Predictions of a model fitted to DFT for real and hypothetical materials (not calculations):

When Ga3SnV2(PO4)6 (P1, no. 1) is calculated with ML-r2SCAN+U, the elastic tensor component C33 is 222 GPa. When O_i in MgZnO2 (P3121, no. 152) (growth conditions most conducive to defect formation) is calculated with ML-r2SCAN with HSE06 band edges (remark: further charges may be stable), the formation energy in the +2 charge state with the Fermi level at the valence band maximum is 2.13 eV. We ran ML-r2SCAN+rVV10 on TiZn2SnAsP3 (P-1, no. 2) and found that its vibrational free energy at 100 K is 34.9 meV atom⁻¹. When BaYTe2F (P4/mmm, no. 123) is calculated with ML-r2SCAN+rVV10, the electron mass parallel to the c-axis is 1.20 m_0. We ran ML-HSE on RbCa23BiZr3O32 (Fmm2) and found that its n_max − n_min is 0.015. When KEu2F8 (Cmm2, no. 35) is calculated with ML-r²SCAN, the DOS(EF) is 0.81 per eV per atom. When Cs2AlCd2InTe6 (C2221, no. 20) is calculated with ML-r2SCAN+rVV10, the longitudinal sound velocity is 2.61 km s⁻¹. We ran ML-r2SCAN+rVV10 shifted to the HSE06 gap on Cs6Al2In13Sb3As14 (P21/c, no. 14) and found that its direct absorption edge (α = 10 μm⁻¹) is 2.00 eV. We ran ML-r²SCAN on neutral V_O in LiScSnO4 (Pnma, no. 62) and found that its change in net magnetic moment per vacancy is -0.002 μB. We ran ML-r2SCAN+U on LiGdCu6O8 (Pm-3, no. 200) and found that its energy advantage of parallel spin alignment over the best alternative arrangement is -57 meV per magnetic atom. We ran ML-r2SCAN with HSE06 band edges on a Pd2Si/β-Ga2O3(100) Schottky contact (remark: this method failed a lab check) and found that its Schottky barrier Φp is 3.71 eV. When the Zn0.3125Hg0.6875Te/CdTe interface on CdTe(110) is calculated with ML-HSE06 + spin-orbit coupling, the estimated bandgap of Hg0.6875Zn0.3125Te is 0.168 eV.